## AgIn2AsS2 (I-4m2), Fe on In's site
ML-r²SCAN+rVV10 with HSE06 band edges results
remark: further charges may be stable
E(+/0) - E_VBM: 0.2 eV

## Ag14Li7P9 (C2/m), (111) facet
ML-r2SCAN results
work function Φ: 4.1 eV

## Cd2Hf3Mg5S19Sr6 (Cmc2_1), (130) facet
ML-r2SCAN results
surface formation energy: 0.6 J/m^2

## C4H6AuClN2 (P-1)
ML-r²SCAN+rVV10 results
hole mass: 2.7 m₀

## ordered K7ZrAl3.5Ga3.5Se1.5S15.5 (P6_3mc)
ML-HSE06 results
predicted Eg: 2.4 eV

## Ir2SrWZr (I-4m2)
ML-r2SCAN results
predicted Eg: 0.0 eV

## Hf0.9Lu0.1O1.95/InGaAs2 heterojunction
ML-r²SCAN with hybrid band edges results
remark: a learned potential made the glass; this method failed a lab check
conduction band step from the semiconductor to the insulator: 2.9 eV

## amorphous Al70Zr30 oxynitride with 49% N
ML-r²SCAN with HSE06's shift results
remark: a learned potential made the glass; this method failed a lab check
predicted optical gap E_opt from Tauc extrapolation: 3.7 eV

## Zr3Rh/ZrO2
ML-r2SCAN results
remark: a learned potential made the glass
unrelaxed work of separation: 4.0 J/m^2

## Be2GeO4 (Pnnm), (130) facet
ML-r2SCAN results
ionisation energy: 7.2 eV

## film of VZn3 on GaN (0001)
ML-r²SCAN with HSE06 band edges results
remark: this method failed a lab check
n-type Schottky barrier height: 0.9 eV

## GeInSe3 (P-31m), (0001) facet, from the bulk band edges
ML-HSE06 results
ionisation energy: 6.3 eV

## Mn2O8SnSr2 (C2/m)
ML-HSE06 results
predicted Eg: 3.4 eV

## SiSr (Cmcm), (021) facet
ML-r²SCAN+rVV10 results
work function Φ: 2.2 eV

## Ho3O7P (C2/m), temperature: 300
ML-r2SCAN results
directionally averaged lattice thermal conductivity κl at room temperature for a monoisotopic composition (Peierls–Boltzmann equation, r2SCAN): 3.0 W m⁻¹ K⁻¹

## Nb2Se5Zn2 (P3m1), (10-12) facet
ML-r²SCAN+rVV10 results
surface formation energy: 0.6 J/m^2

## Al with In in solid solution (650 K)
ML-r2SCAN results
GB segregation free energy: -0.5 eV

## FeO4Sb (P2_1/c), Au_Fe
ML-r²SCAN with HSE06 band edges results
remark: further charges may be stable
E(0/-) - E_VBM: 2.5 eV

## Ir9MgZr2 (P4/mmm)
ML-r2SCAN results
shear modulus G: 136 GPa

## SrMn2Sb2 (I4/mmm)
ML-r²SCAN+rVV10 results
hole mass: 0.6 m₀

## NSiTa3 (Cmcm)
ML-r2SCAN results
shear modulus G: 124 GPa

## film of LaPt2 on BeTe (110)
ML-r2SCAN results
interfacial energy: -0.1 J/m^2

## Ta0.8Dy0.2O2.3/InAs heterojunction
ML-r²SCAN with hybrid band edges results
remark: a learned potential made the glass; this method failed a lab check; 4f levels left out
conduction band step from the semiconductor to the insulator: 2.8 eV

## Mn2N4TaW (Pmmn), V_N^{0}, N-rich limit
ML-r2SCAN results
formation energy: 1.8 eV

## Ga3Ni4Y2 (Cmce), (101) facet
ML-r2SCAN results
hydrogen adsorption energy calculated with the r²SCAN functional: -0.9 eV

## In4O11Y4 (P1)
ML-r²SCAN+rVV10 results
shear modulus G: 59 GPa

## Sr3CrSn2O9 (C2/m)
ML-r²SCAN+U results
effective mass of electrons: 6 m₀

## Ti2Pt2SnSi (Pm), Ga on Si's site
ML-HSE06 results
remark: further charges may be stable
E(0/-) - E_VBM: 0.0 eV

## Ca2O7Ta2 (C2/m), (110) facet, from the bulk band edges
ML-HSE06 results
ionisation energy: 8.3 eV

## GaMnNi3 (Immm), (100) facet
ML-r2SCAN results
surface formation energy: 1.9 J/m^2

## ZrMn2BC (Cmcm)
ML-r2SCAN results
shear modulus G: 127 GPa

## amorphous S14Sb14Al12Te52Se8
ML-r²SCAN+D3 results
remark: a learned potential made the glass
predicted electronic gap not counting tail states: 1.1 eV